These calculated values have been blurred a little, so none is exact.

Based on approximate r2SCAN+rVV10 with HSE06 band edges, the valence offset (film less substrate) for cubic BAs (111)B/cubic Ge (111) is estimated at -0.07 eV.
According to approximate r2SCAN+rVV10 with HSE06 band edges, the valence offset (film less substrate) for Fd-3m C(100) on Pa-3 MgSe2(100) equals about -0.32 eV.
Within approximate r2SCAN+rVV10 with HSE06 band edges, the valence offset (film less substrate) for cubic TbNiSb (100)/stannite Cu2CdSnTe4 (001) (remark: 4f levels left out) comes to about -0.09 eV.
The value we adopt for the approximate r2SCAN+rVV10 with HSE06 band edges valence offset (film less substrate) of Fm-3m ZrO2(111) on P42/mnm TiO2(100) is -0.1 eV.
This section concerns orthorhombic AlInN2 (010) [wurtzite (10-10)]/cubic LaN (100), whose valence offset (film less substrate) in approximate r2SCAN+rVV10 with HSE06 band edges is about -1.0 eV.
[approximate r2SCAN+rVV10 with HSE06 band edges] The valence offset (film less substrate) for cubic CrN (100)/tetragonal Ba3In2O6 (001) is about 1.50 eV.
Turning to hexagonal BeO (0001)A/hexagonal WS2 (0001), the approximate r2SCAN+rVV10 with HSE06 band edges valence offset (film less substrate) amounts to about -2.21 eV.
The value we adopt for the approximate r2SCAN+rVV10 with HSE06 band edges valence offset (film less substrate) of tetragonal LaCuOSe (100)/cubic CsH (111) is about 0.8 eV.
The valence offset (film less substrate) for rock-salt NdN (100)/orthorhombic Sr3Sn2O7 (100) (remark: 4f levels left out), according to approximate r2SCAN+rVV10 with HSE06 band edges, is about 2.60 eV.
As for antifluorite K2Te (111)/monoclinic LuNbO4 (110), the valence offset (film less substrate) with approximate r2SCAN+rVV10 with HSE06 band edges comes out at about 1.80 eV.
Modelling monoclinic NdCuS2 (110)/rhombohedral SrCN2 (01-12) (remark: 4f levels left out) with approximate r2SCAN+rVV10 with HSE06 band edges, one finds that the valence offset (film less substrate) is about 1.37 eV.
Using approximate r2SCAN+rVV10 with HSE06 band edges, we find that the valence offset (film less substrate) for trigonal BaMg2Sb2 (10-11)/orthorhombic BaSiN2 (010) is 0.74 eV.
